A fitted model's guesses for possibly hypothetical materials (not first-principles results)

| compound | symmetry | system | method | remark | ionization potential (IP) [eV] |
|---|---|---|---|---|---|
| TlGaSe2(101) | Cc | - | ML-DFT-r2SCAN | - | 5.46 |
| NaBr(100) | Fm-3m | - | ML-DFT-r2SCAN | - | 6.67 |
| PtTh2O6(130) | Pbcn | - | ML-DFT-r2SCAN | - | 5.34 |
| Zn2SnSiP4(101) | I-4 | - | ML-DFT-r2SCAN | - | 5.37 |
| SnO2(001) | Pnma | - | ML-r2SCAN+U | - | 7.82 |
| NiSi4B28As30(01-15) | R3m | - | ML-DFT-r2SCAN | - | 5.07 |
| CeMgZr2O8(10-1) | C2/m | - | ML-DFT-r2SCAN | - | 6.70 |
| Ga7SbSe20(910) | Cm | - | ML-DFT-r2SCAN | - | 5.50 |
| Na2SrSnTe4(100) | I-42m | - | ML-r2SCAN+rVV10 | - | 5.79 |
| CsHgScTe3 | Cmcm | (130) surface | ML-DFT-r2SCAN | - | 4.55 |
| MgCdBe2S4(010) | Pc | - | ML-r2SCAN+rVV10 | - | 6.61 |
| InS(010) | Cmc21 | - | ML-r2SCAN+rVV10 | - | 6.16 |
| TlPb2AsSe4 | R-3m | (10-17) surface | ML-r2SCAN+rVV10 | - | 4.66 |
| Co2TaAsO6(01-15) | R-3 | - | ML-DFT-r2SCAN | - | 5.58 |
| ordered Mg0.25Zn0.75S(010) | Pmc21 | - | ML-DFT-r2SCAN | - | 6.55 |
| CsCuPuS3(023) | Cmcm | - | ML-r2SCAN+rVV10 | - | 4.12 |
| Fe2MoO6(100) | P42/mnm | - | ML-DFT-r2SCAN | - | 7.39 |
| AuCuP2S6(0001) | P-31c | - | ML-r2SCAN+rVV10 | - | 5.73 |
| TlAsO2(100) | P41 | - | ML-r2SCAN+rVV10 | - | 5.42 |
| K3CuB10O2F14(101) | P4/mmm | - | ML-r2SCAN+rVV10 | - | 4.88 |
| CsNbTeBr4 | C2 | (100) surface | ML-DFT-r2SCAN | - | 6.29 |
| PbVO3(011) | Pnma | - | ML-r2SCAN+rVV10 | - | 4.43 |
| Lu2Si3O3P4(001) | P-421m | - | ML-DFT-r2SCAN | - | 5.15 |
| Be4CN4(001) | P1 | - | ML-DFT-r2SCAN | - | 5.27 |
| SeS2(01-12) | R32 | - | ML-r2SCAN+D4 | - | 5.79 |
| orthorhombic perovskite SrZrO3(201) | Pnma | - | ML-DFT-r2SCAN | - | 5.48 |
| chalcopyrite BeSnP2(110) | - | - | ML-r2SCAN+rVV10 | - | 5.54 |
| CuZn2InS4(010) | Cm | - | ML-DFT-r2SCAN | - | 5.25 |
| Si3O4N(110) | Cmcm | - | ML-DFT-r2SCAN | - | 6.00 |
| NaCa2BO4 | Pc | (010) surface | ML-DFT-r2SCAN | - | 4.18 |
| pyrochlore Mn2In2O7(110) | - | - | ML-r2SCAN+rVV10 | - | 5.99 |
| Gd2SmH3O3(011) | Imm2 | - | ML-DFT-r2SCAN | 4f levels left out | 5.40 |